Compound & Method & Remark & Work of separation [J/m²] \\
\hline
bilayer VNi2Te2 & ML-r²SCAN+rVV10 & this method failed a lab check & 0.381 \\
bilayer Ni2SbS2 & ML-r²SCAN+rVV10 & this method failed a lab check & 0.500 \\
NbTe$_2$Cl$_2$ bilayer & ML-r²SCAN+rVV10 & this method failed a lab check & 0.247 \\
LiTi$_2$O$_4$(OH) bilayer & ML-r²SCAN+rVV10 & this method failed a lab check & 0.483 \\
bilayer MgHBr & ML-r²SCAN+rVV10 & this method failed a lab check & 0.219 \\
bilayer AlS & ML-r²SCAN+rVV10 & this method failed a lab check & 0.225 \\
TaS$_2$Cl$_2$ bilayer & ML-r²SCAN+rVV10 & this method failed a lab check & 0.228 \\
YAsS$_4$ bilayer & ML-r²SCAN+rVV10 & this method failed a lab check & 0.228 \\
LiPH$_2$O$_2$ bilayer & ML-r²SCAN+rVV10 & this method failed a lab check & 0.153 \\
CrAsS$_4$ bilayer & ML-r²SCAN+rVV10 & this method failed a lab check & 0.263 \\
La$_2$SeI$_2$ bilayer & ML-r²SCAN+rVV10 & this method failed a lab check & 0.206 \\
CaPS$_3$ bilayer & ML-r²SCAN+rVV10 & this method failed a lab check & 0.203 \\
TaCoTe$_4$ bilayer & ML-r²SCAN+rVV10 & this method failed a lab check & 0.357 \\
TeO$_2$ bilayer & ML-r²SCAN+rVV10 & this method failed a lab check & 0.448 \\
SiS bilayer & ML-r²SCAN+rVV10 & this method failed a lab check & 0.282 \\
Au$_2$Se$_3$O$_{10}$ bilayer & ML-r²SCAN+rVV10 & this method failed a lab check & 0.396 \\
BiTe bilayer & ML-r²SCAN+rVV10 & this method failed a lab check & 0.330 \\
bilayer Sb4Te3O3 & ML-r²SCAN+rVV10 & this method failed a lab check & 0.332 \\
HfSe$_3$ bilayer & ML-r²SCAN+rVV10 & this method failed a lab check & 0.339 \\
bilayer RbRe2O4F7 & ML-r²SCAN+rVV10 & this method failed a lab check & 0.287 \\
YLiP$_2$Se$_6$ bilayer & ML-r²SCAN+rVV10 & this method failed a lab check & 0.229 \\
LaSe$_3$ bilayer & ML-r²SCAN+rVV10 & this method failed a lab check & 0.343 \\
FeC$_2$N$_2$S$_2$ bilayer & ML-r²SCAN+rVV10 & this method failed a lab check & 0.217 \\
bilayer SnTeO3(H2O) & ML-r²SCAN+rVV10 & this method failed a lab check & 0.427 \\
bilayer PdNI & ML-r²SCAN+rVV10 & this method failed a lab check & 0.294 \\
MnSb$_2$Te$_4$ bilayer & ML-r²SCAN+rVV10 & this method failed a lab check & 0.314 \\
SnBi$_2$Te$_4$ bilayer & ML-r²SCAN+rVV10 & this method failed a lab check & 0.310 \\
WS$_2$ bilayer & ML-r²SCAN+rVV10 & this method failed a lab check & 0.344 \\
Ta$_2$NS$_2$ bilayer & ML-r²SCAN+rVV10 & this method failed a lab check & 0.370 \\
bilayer TaCo2S3 & ML-r²SCAN+rVV10 & this method failed a lab check & 0.337 \\
Zr$_2$S bilayer & ML-r²SCAN+rVV10 & this method failed a lab check & 0.441 \\
PdCl$_2$ bilayer & ML-r²SCAN+rVV10 & this method failed a lab check & 0.258 \\